Surrogate-model predictions for possibly hypothetical materials (not calculations)

We ran ML-r²SCAN on Y$_{4}$Pt$_{2}$BiSe in No. 187 and found that its free-carrier plasma frequency is 2.83 eV.

When perovskite KTaO$_{3}$ (110) on orthorhombic HfGeTe$_{4}$ (010) is calculated with ML-r2SCAN+rVV10 with HSE06 band edges, the valence-band edge of KTaO$_{3}$ above that of HfGeTe$_{4}$ is -2.98 eV.

We ran ML-r²SCAN on the (0001) surface of Nb4In in R-3m and found that its surface energy γ is 1.82 J/m^2.

We ran ML-r2SCAN, quasi-harmonic to first order on HfAgSn$_{2}$ in No. 129 and found that its r2SCAN-calculated average linear thermal expansivity at T = 300 K is 14.3 10⁻⁶/K.

We ran ML-r2SCAN+rVV10 on ScWReO$_{8}$ in No. 1 and found that its shear modulus G is 26.0 GPa.

When a solid solution of barium in ruthenium at a temperature of 900 K is calculated with ML-r²SCAN, the grain-boundary segregation free energy ΔG$_{seg}$ is -1.88 eV.

When the HfTaMoTl(001) surface in No. 12 is calculated with an ML model of the study of adsorption in HSE06 (starting from r2SCAN's structures), the H adsorption energy (HSE06) is 0.08 eV.

We ran ML-r²SCAN on the CaV$_{2}$B$_{2}$O$_{9}$(102) surface in No. 59 and found that its ionization potential (IP) is 7.49 eV.

When Sr$_{8}$AuBi$_{5}$ in No. 82 is calculated with ML-r2SCAN+rVV10, the B$_{0}$ is 31.2 GPa.

We ran ML-r²SCAN on MnB in Pnma and found that its average linear thermal expansion coefficient at 300 K is 7.0 10⁻⁶/K.

We ran ML-HSE06 on the (100) surface of KGaBr4 in P21/c (from the bulk band edges) and found that its ionization potential (IP) is 7.67 eV.

We ran ML-HSE06 on K$_{5}$Ca$_{4}$In$_{4}$S$_{2}$I$_{13}$ in No. 166 and found that its estimated VBM–CBM gap is 2.73 eV.